# Machine-learning estimates for materials that may not exist (not first-principles results)

With ML-HSE06 + spin-orbit coupling, we obtain for ZnS0.4375Se0.5625/Al0.25Ga0.75As on GaAs(001) (remark: this method failed a lab check) an electron barrier from the first layer into the second of 0.08 eV.
With ML-r2SCAN+rVV10, we obtain for Sc$_{7}$Ga$_{10}$Si$_{7}$Te$_{8}$ (P$\bar{3}$) a bulk modulus of 58 GPa.
Calculations on glassy In$_{2}$O$_{3}$-SnO$_{2}$-Al$_{2}$O$_{3}$-Ga$_{2}$O$_{3}$ (molar ratio 28:40:17.6:14.4) with ML-r²SCAN (remark: a learned potential made the glass) yield a static dielectric constant of 13.4.
Calculations on the (110) surface of CuBa4O5 (P-1) with ML-r2SCAN+U yield an ionization energy of 2.86 eV.
Calculations on Ir$_{2}$Pt$_{4}$Al$_{5}$ (P2$_{1}$/m) with ML-r²SCAN yield a bulk modulus of 208 GPa.
With ML-r²SCAN, we obtain for Sm$_{4}$O$_{4}$Se$_{3}$ (Amm2) (remark: without LO-TO splitting) a highest zone-center phonon frequency of 508 cm-1.
With ML-r2SCAN on a learned potential's paths, we obtain for Mg diffusion via vacancies in cubic magnesium peroxide (ion charge: 2, path: the easiest) a migration barrier of 1.92 eV.
With ML-RPBE, we obtain for NaNi$_{33}$Si$_{2}$Zn$_{22}$GaGe$_{5}$(1 0 0) (Amm2) an adsorption energy of O by RPBE of 0.19 eV.
Calculations on a P$_{\mathrm{Ge}}$ center in CdIn$_{2}$GeAs$_{4}$ (I$\bar{4}$2m) with ML-r2SCAN+rVV10 with HSE06 band edges (remark: further charges may be stable) yield a transition level above valence band (+1/0) of 0.47 eV.
With ML-r²SCAN, we obtain for Mn$_{3}$VSe$_{4}$ (I$\bar{4}$) a mean electron effective mass of 2.10 m_e.
Calculations on La$_{14}$Sc$_{3}$Al$_{4}$Ir$_{10}$ (C2/m) with ML-r²SCAN yield a shear modulus of 21.3 GPa.
Calculations on the W(111)/ML MoSe$_{2}$ contact with ML-r2SCAN+rVV10 yield a unrelaxed work of separation of 1.73 J/m².
Calculations on the ScRh$_{3}$–GaSb(001) interface with ML-r2SCAN with HSE06 band edges (remark: this method failed a lab check) yield an electron barrier of 0.34 eV.
Calculations on Sr$_{3}$Pd$_{4}$Al$_{4}$(1 1 0) (I$\bar{4}$3m) with ML-r²SCAN yield a work function of 2.64 eV.
Calculations on a Fe$_{\mathrm{Ga}}$ center in Ga$_{5}$P$_{3}$Se$_{3}$ (Pmm2) with ML-DD-RSH-CAM (remark: further charges may be stable) yield a transition level above valence band (0/-1) of 0.52 eV.
Calculations on glassy HfO$_{2}$-SiO$_{2}$-Al$_{2}$O$_{3}$ (molar ratio 71.8:25.6:2.6) with ML-r2SCAN+rVV10 (remark: a learned potential made the glass) yield a formation energy of -3.49 eV/atom.